Surrogate-model predictions

cubic ZrRu(100)/monoclinic Hf2Te(001) / ML-predicted r2SCAN+rVV10 / work of separation 2.58 J/m²
antifluorite Ir2P(110)/pyrite CuS2(110) / ML-predicted r2SCAN+rVV10 / work of separation 2.35 J/m²